1. CaSb₂O₆(11-20) [P-31m]/YPtSb(100) [F-43m]: ML-r2SCAN+rVV10 with HSE06 band edges valence offset (film less substrate) -4.20 eV
2. cubic CoTa₂Al₄ intermetallic (Pm-3m): ML-r²SCAN shear modulus 96 GPa
3. a-Te-Se-Ge-Ga (34 at.% Se, 18 at.% Ge and 13 at.% Ga, balance Te): an ML model of a learned potential density 4.87 g/cm³
4. RuSiO2 (P1): ML-r²SCAN formation energy -1.88 eV/atom